Estimated by a model fitted to DFT

At the ML-predicted r²SCAN+rVV10 level, AlSb(110) grown on cubic LaAlO3(110) shows a work of separation per unit area of 1.18 J m⁻².

According to ML-predicted r²SCAN+rVV10, Zr5Si3(0001) grown on AlAs(111)A (remark: this method failed a lab check: work of separation) has a work of separation per unit area of 2.6 J m⁻².

According to ML-predicted r²SCAN+rVV10, LaH2(111) grown on Tm(10-10) has a work of separation per unit area of 1.67 J m⁻².

According to ML-predicted r²SCAN+rVV10, the TaC(110) (rock salt structure)/Al3Sc(111) interface (remark: this method has passed no lab check, and failed one on pairs that react) has an interface separation energy of 3.65 J m⁻².